Machine-learning estimates, not calculations

Q: What does surrogate HSE06 give for the Cr interstitial and substitutional W on the Hf site side by side in Hf0.5Zr0.5O2 in hafnia's polar orthorhombic form, with Hf and Zr in alternate (001) planes?
A: The association energy for W_Hf(0) + Cr_i(0) → W_Hf–Cr_i(0) is 0.81 eV.

Q: What does ML-estimated HSE06 give for a complex of arsenic in place of one oxygen atom and substitutional indium on the zirconium sublattice in monoclinic ZrO2 [P21/c]?
A: The pair binding energy at total charge +2 is 1.36 eV.

Q: What does ML-predicted HSE06 give for a Li atom at an interstitial site beside a F_C substitution in 4H-SiC?
A: The pair binding energy (F_C(0) + Li_i(+1) → F_C–Li_i(+1)) is 1.42 eV.

Q: What does surrogate HSE06 give for the Mo_Hf substitutional defect and the Li_i defect on neighbouring sites in ferroelectric orthorhombic HfO2?
A: The binding energy evaluated at the host's own trapped hole's level is -0.02 eV.

Q: What does ML-HSE06 give for the nearest-neighbour pair of Be occupying one C site and a single In atom replacing C in diamond?
A: The reaction energy gain for Be_C(0) + In_C(+1) → Be_C–In_C(+1) is 6.3 eV.

Task: estimate the surrogate HSE06 result for Zn on B's site next to interstitial N in cubic BN.
Answer: defect-pair binding energy for Zn_B(0) + N_i(+2) → Zn_B–N_i(+2) 1.9 eV

Q: What does ML-HSE06 give for Ge occupying one In site adjacent to a single Ge atom replacing In in bixbyite In2O3?
A: The complex binding energy, Ge_In(+1) + Ge_In(+1) → Ge_In–Ge_In(+2) is -0.3 eV.

Q: What does estimated HSE06 give for the 1NN complex of one Te atom in place of a host O atom with a single Ti atom replacing Ga in β-Ga2O3?
A: The binding energy (attraction positive) for Te_O(0) + Ti_Ga(0) → Te_O–Ti_Ga(0) is 0.02 eV.

Q: What does ML-predicted HSE06 give for the Fe_Al-Fe_Al complex in wurtzite AlN?
A: The binding energy with the Fermi level at mid-gap is 0.2 eV.

Q: What does ML-predicted HSE06 give for Ru on the Si sublattice and the Cu interstitial on neighbouring sites in diamond cubic Si?
A: The binding energy at E_F = the conduction band's bottom is 1.02 eV.

Q: What does ML-estimated HSE06 give for Fe at a site normally held by In in the first coordination shell of S substituting for P in zinc-blende InP?
A: The binding energy for E_F pinned at mid-gap is 0.58 eV.

Q: What does surrogate HSE06 give for the nearest-neighbour configuration of Y on the Ga sublattice and one Mn atom in place of a host Ga atom in wurtzite GaN?
A: The reaction energy gain for Mn_Ga(+1) + Y_Ga(0) → Mn_Ga–Y_Ga(+1) is 0.26 eV.

Task: estimate the surrogate HSE06 result for rhenium replacing a molybdenum atom paired with rhenium replacing a molybdenum atom in 2H-MoS2 [P63/mmc].
Answer: defect-pair binding energy for Re_Mo(+1) + Re_Mo(+1) → Re_Mo–Re_Mo(+2) -0.55 eV

Task: estimate the surrogate HSE06 result for an extra, interstitial Li atom beside a Cd_Al substitution in θ-Al2O3.
Answer: Fermi-level-dependent binding energy at the conduction band's bottom 0.47 eV

Task: estimate the estimated HSE06 result for one Ge atom in place of a host Al atom with the Mg_Al substitutional defect as its nearest neighbour in rhombohedral LaAlO3.
Answer: binding energy evaluated at the conduction band's bottom 0.05 eV

Task: estimate the ML-predicted HSE06 result for a nearest-neighbor pair of interstitial fluorine and a S_O substitution in alpha-quartz SiO2 [P3221].
Answer: binding energy evaluated at the valence band's top 2.83 eV

Q: What does ML-predicted HSE06 give for the nearest-neighbour pair of F occupying one O site and one C atom in place of a host Y atom in bixbyite Y2O3?
A: The binding energy at E_F = the conduction band's bottom is 1.76 eV.

Q: What does ML-HSE06 give for the C_Si-Cr_i complex in β-Si3N4?
A: The association energy for C_Si(-2) + Cr_i(0) → C_Si–Cr_i(-2) is 3.11 eV.

Task: estimate the ML-estimated HSE06 result for a pair made of a vanadium atom occupying a germanium lattice site and a fluorine interstitial in zinc blende SiGe (ordered mixed crystal).
Answer: association energy (isolated defects minus complex) for neutral defects 1.97 eV

Task: estimate the surrogate HSE06 result for the F_Ge-Na_Ge complex in germanium.
Answer: complex binding energy, F_Ge(+1) + Na_Ge(-1) → F_Ge–Na_Ge(0) 3.44 eV